compound	space group	system	method	remark	result
Zn$_3$AgPt$_9$Rh$_{11}$	P2$_1$/c	-	ML-r2SCAN	-	plasma frequency 3.72 eV
In$_4$SnTe$_4$	I$\bar{4}$	-	ML-r2SCAN+rVV10	-	predicted band gap 1.03 eV
BaZn$_{15}$S$_{16}$	Pm	-	ML-PBEsol	-	shear modulus 30.6 GPa
Co$_2$MnSi(110) deposited on Ca$_2$Si(001)	-	-	ML-r2SCAN+rVV10	this method failed a lab check	work of separation 2.01 J/m²
In$_4$Te$_2$S(1 1 0)	Pnnm	from the bulk band edges	ML-HSE06	-	ionization energy 4.68 eV
NaGaO2	R-3m	neutral O vacancy, O-rich	ML-r2SCAN	-	formation energy 5.78 eV
Zr$_2$Pt$_2$GaSb	I$\bar{4}$2d	vacancy on the Pt sublattice, growth conditions giving the lowest defect formation energy	ML-r2SCAN with HSE06 band edges	further charges may be stable	formation energy with Fermi level in mid gap 1.70 eV
Rh(110) on top of PrScO$_3$(001)	-	-	ML-r2SCAN+rVV10 with HSE06 band edges	this method failed a lab check; 4f levels left out	electron barrier 3.25 eV